Estimated by a model fitted to DFT

monoclinic HfO2, In_Hf-La_Hf complex by ML-estimated HSE06 → energy gain upon In_Hf(-1) + La_Hf(-1) → In_Hf–La_Hf(-2) -0.06 eV